ML estimates for possibly hypothetical materials:

Fm-3m Au(100) on Ibam Na3AgO2(110) was studied in ML-r2SCAN+rVV10 with HSE06 band edges (remark: this method failed a lab check), where its electron barrier height equals 1.60 eV.

a (-113)-oriented C<sub>18</sub>H<sub>18</sub>INOS surface in No. 2 was studied in ML-DFT (r2SCAN), where its ionization potential (IP) equals 5.26 eV.

Si<sub>0.43</sub>K<sub>0.39</sub>B<sub>0.18</sub>O<sub>1.32</sub> glass was studied in ML-r2SCAN+rVV10 (remark: a learned potential made the glass), where its Young's modulus of elasticity equals 30.9 GPa.

Aea2 Si2CN4(100) on P63/mmc MnAs(10-10) was studied in ML-r2SCAN+rVV10 (remark: this method failed a lab check), where its work of separation (WoS) equals 0.99 J/m^2.

Within ML-DFT (r2SCAN), a dilute Ba dopant in Ag in No. 194 is found to have a ΔH<sub>sol</sub> (elemental solute reference) of 0.87 eV.

Hg15Fe16WO16Se16 in P1 was studied in ML-DFT (r2SCAN), where its bulk modulus B<sub>0</sub> equals 40.1 GPa.

Within ML-r2SCAN+rVV10, Cs<sub>4</sub>SnBr<sub>4</sub>F<sub>2</sub> in No. 8 is found to have a CBM effective mass of 1.15 m_0.

a (10-13)-oriented La<sub>4</sub>Ag<sub>5</sub>Rh<sub>11</sub>WAu<sub>2</sub> surface in No. 164 was studied in an ML model of the study of adsorption in HSE06+D4 (starting from r2SCAN's structures), where its energy of adsorption of CH<sub>3</sub> from the D4-corrected HSE06 hybrid functional equals 0.11 eV.